A fitted model's guesses for real and hypothetical materials (not simulated directly):

ML-r2SCAN+rVV10 run on Br2GeLaY [P3m1, No. 156] finished: electron effective mass for density of states calculations = 1.22 m_0
ML-r2SCAN meta-GGA run on B2O6RuSr [R-3, No. 148] finished: electron effective mass for density of states calculations = 10.0 m_0
ML-r2SCAN meta-GGA run on HfLi2SSe2 [Immm, No. 71] finished: electron effective mass for density of states calculations = 0.96 m_0
ML-r2SCAN meta-GGA run on Pd2S5Sc2 [P42/m, No. 84] finished: electron effective mass for density of states calculations = 1.05 m_0
ML-r2SCAN meta-GGA run on O37Re6Sr16 [C2/m, No. 12] finished: electron effective mass for density of states calculations = 3.0 m_0
ML-r2SCAN meta-GGA run on FGaKO4P [Pna21, No. 33] finished: electron effective mass for density of states calculations = 0.52 m_0
ML-r2SCAN+U run on Cl5Ga2SU [I4mm, No. 107] finished: electron effective mass for density of states calculations = 12.0 m_0
ML-r2SCAN+rVV10 run on Br2CdH12I12N2 [C2/c, No. 15] finished: electron effective mass for density of states calculations = 1.85 m_0
ML-r2SCAN+rVV10 run on Al2InPS4Te3 [P21/m, No. 11] finished: electron effective mass for density of states calculations = 1.15 m_0
ML-r2SCAN+U run on Mg2MoO4 [Immm] finished: electron effective mass for density of states calculations = 6.3 m_0
ML-r2SCAN+rVV10 run on Cl5Cs2HfI [I4mm, No. 107] finished: electron effective mass for density of states calculations = 4.3 m_0
ML-r2SCAN+rVV10 run on InSr2Te5Y [Cmc21, No. 36] finished: electron effective mass for density of states calculations = 0.28 m_0
ML-r2SCAN+rVV10 run on Ca2Na3NpO6 [C2/m, No. 12] finished: electron effective mass for density of states calculations = 13.3 m_0
ML-r2SCAN+rVV10 run on Ba2Mg2SSb2 [I4/mmm, No. 139] finished: electron effective mass for density of states calculations = 0.36 m_0
ML-r2SCAN meta-GGA run on Cs7LiSi8 [Pa-3, No. 205] finished: electron effective mass for density of states calculations = 2.7 m_0
ML-r2SCAN meta-GGA run on CsF6MgRb3 [R-3c, No. 167] finished: electron effective mass for density of states calculations = 0.51 m_0